monoclinic Ni3Sn4(20-1)/cubic Co2MnSi(211) was studied in ML-r2SCAN+rVV10 (remark: this method failed a lab check), where its work of separation (WoS) equals 3.21 J m-2.

Sr2Ca2NbVN6 [Cmc21] (at 300 K) was studied in ML-r2SCAN meta-GGA, where its monoisotopic lattice thermal conductivity equals 3.6 W/(m K).

BeIrSbTe2 [Pca21] was studied in ML-r2SCAN+rVV10, where its formation energy per atom equals -0.40 eV atom⁻¹.

a Cr(110)/bismite-structured Bi2O3(−101) stack was studied in ML-r2SCAN+rVV10 with HSE06 band edges, where its n-type Schottky barrier equals 1.06 eV.

Within ML-HSE06 hybrid DFT, Nd incorporated on the Zn sublattice in ZnSiAsP [I212121] (remark: further charges may be stable; 4f levels left out) is found to have a transition level ε(0/-) measured from the VBM of 1.76 eV.

a TaLaO3(20-1) slab [C2/m] was studied in ML-r2SCAN meta-GGA, where its surface formation energy equals 1.08 J m-2.

Within ML-r2SCAN+rVV10, Mg4AsTe2I [I-42m] is found to have a formation energy per atom of -0.91 eV atom⁻¹.

Within ML-r2SCAN+rVV10, P31c Si3N4(10-10) on P21/c HfO2(11-1) (remark: this method failed a lab check) is found to have a work of separation (WoS) of 2.69 J m-2.